Estimates, from a fitted model

For each compound: ML-estimated mean atomic volume [Å³/atom]; ML-estimated Debye temperature Θ_D [K]
Rb4Hf2In2Ag4Te11 = 33 136
AgReTb₂H₈S₄Cl₂ (space group P1̄) = 15.2 245
Ho₂Si₃GeO₁₁ = 11.9 539
Na₀.₂₅ScAs₂H₀.₇₅O₇ (space group C2) = 12.6 429
InAgSeO = 18.0 200
Sm₀.₃La₀.₇CuSO = 16.7 324
Lu2Pb3N6 (space group R-3c) = 15.5 273
K2Ti10V2In2H = 19.1 320
Si₀.₉₇Ge₀.₀₃ (space group Fd3̄m) = 20 609
SrKO₂ = 17.7 355
SiAu3 = 16.4 160
Pt₂Lu (space group Imma) = 17.8 243
Cs₃Li₆AlSb₁₀Cd₉ = 28 195
Co8Ge = 11.4 434
S4PdCd = 20 263
Mg₂KSb₃O₁₀ = 12.8 464
BH₇Cl₁₂ = 20 168
BaGaP₂Pt = 22 278
Fe₂₅Gd₂P₁₂ = 12.1 466
Rb₃SH = 32 174
PtS₂I₂O₄ (space group C2/c) = 22 149
Na2NiPdO4 = 10.6 459
Fe₇Mg₂F₁₈ = 11.8 459
Zr2InN7 = 11.2 537
WP₂C₃NO₆F = 16.4 261
K₂₀Ta₆Sr₃C₆O₂₂ = 18.8 278
KHgCl3 = 28 156
ZnH₁₀F₆Se₄O₂ = 12.1 245
Fe₂Mg₃S₆O₁₈ (space group P2₁/c) = 12.5 445
PdSr₂N₂ = 18.6 321
Pr9.35In9Nb1.65Ni4 = 25 215
Mo0.08Cr0.92Cl2 = 23 208